All values below are estimates from a machine-learned model of what the named method would give, not calculations or measurements. Some random noise has been added.

The surrogate HSE06 prediction for the defect-pair binding energy (all species neutral, positive for attraction) of a complex of a single Ba atom replacing Si and O on the Ge sublattice at nearest-neighbour separation in SiGe (F-43m) is about 3.62 eV.
As for an interstitial F atom at the plane of contact between amorphous Ca0.8Ge0.2O1.2 and SiGe(001) (remark: an idealized interface; a learned potential made the glass), the segregation energy (best interface site versus semiconductor bulk, negative values favour pile-up) with surrogate r2SCAN comes out at about -1.70 eV.
The surrogate HSE06 data give the incremental interstitial binding energy for one Ni atom in an interstitial position attached to a cluster of one N substituted next to a vacancy in Ge (Fd-3m) (remark: all defects neutral) as 2.9 eV.
At the surrogate r2SCAN level, the segregation energy (energy change on moving the dopant from inside the semiconductor to its most stable interface site) for interstitial Zn at the interface between NbPtSi (relaxed from COD 1522281) and Si(001) (remark: an idealized interface) is -2.04 eV.
If you need the minimum segregation energy (interface minus semiconductor interior, at the most favourable site) for an interface between NiP3 and Si(110) containing N on the Si sublattice (remark: an idealized interface), surrogate r2SCAN gives -1.9 eV.
For a system consisting of the Ca(111)/rock salt-type TiN(110) stack with H at an areal density of 6.9 nm^-2 between the layers (remark: not checked against measurements), the surrogate r2SCAN separation energy per unit area (after relaxation, impurity kept on the side that minimizes the energy) is 2.85 J/m2.
The short answer is that the surrogate r2SCAN interfacial dopant segregation energy for Sb substituting for Si at the interface that SiGe(110) forms with Mo (remark: an idealized interface) is about -0.82 eV.
With exchange and correlation described by surrogate r2SCAN+rVV10, the work of separation (relaxed separated slabs minus the joined interface, per unit area, with the impurity on its preferred side) for a film of Al(111) on C49-type HfSi2(101) with 5.3 atoms/nm² of B at the interface (remark: this method has passed no lab check, and failed one on pairs that react) is 2.2 J/m2.
